Calculated results with some random noise added

According to approximate r2SCAN, Sc_Cd–V_Cd pair with charge -1 in zinc-blende CdTe has an activation energy for migration (in all three dimensions) of 0.78 eV.
At the approximate r2SCAN level, H atom at an interstitial site in charge state -1 in SiC (space group P63mc) (4H) shows a rate-limiting migration barrier (within the (0 0 1) plane) of 2.5 eV.